Machine-learning estimates, not calculations

We ran surrogate HSE06 on C on O's site next to Mg on Al's site in theta-Al2O3 and found that its neutral binding energy is 2.28 eV. We ran ML-predicted HSE06 on In replacing a Hf atom next to Nb at a Hf site in HfO2 (Pca21) (remark: shallow levels aren't counted) and found that its ε(-4/-5) referenced to the valence band edge is 5.93 eV.